ML-r2SCAN predicts that trigonal AlBaO3F8 (P3_221, trigonal) has a mh* of 20.2 m₀.
ML-r2SCAN gives the (210) surface of VWSn (Pnma) a surface energy γ of 1.38 J/m².
ML-HSE06 gives the (010) surface plane of triclinic Zn2Sb2O7 (P-1, triclinic) (from the bulk band edges) an E_vac − E_VBM of 8.41 eV.
ML-r2SCAN with HSE06 band edges predicts that YTe on InAs(110) (remark: this method failed a lab check) has an n-type barrier height of -0.52 eV.
ML-r2SCAN gives triclinic Rh4Fe4Ga6ZnHf (P-1, triclinic) an estimated Eg of 0.00 eV.
ML-r2SCAN predicts that monoclinic K4SrIn6Te5Ru2 (C2/c, monoclinic) has a static k value of 18.7.
ML-r2SCAN gives the (110) surface of NiAu7Zn4 (P-1) a WF of 4.74 eV.
ML-HSE06 with spin–orbit coupling gives a ZnO/Al0.625In0.375N heterostructure, coherently strained to (0001)-oriented Al0.5625Ga0.4375N (remark: this method failed a lab check) a conduction band offset (In0.375Al0.625N relative to ZnO) of -0.05 eV.
ML-r2SCAN gives a-HfO2 with a Tl3Nb overlayer (remark: a learned potential made the glass) an ideal work of separation with unrelaxed surfaces of 0.43 J/m².
ML-r2SCAN+rVV10 gives a stack of two LiPCl2O2 monolayers (remark: this method failed a lab check) a reversible work of separation per unit interface area of 0.154 J/m².
ML-r2SCAN with HSE06's shift gives amorphous 61CaO·39TeO2 (remark: a learned potential made the glass; this method failed a lab check) an estimated band gap energy by the Tauc method of 3.86 eV.
ML-r2SCAN+rVV10 predicts that a film of cubic LaTe (100) on orthorhombic Zr3AlN (010) (remark: this method failed a lab check) has a work of separation (WoS) of 1.91 J/m².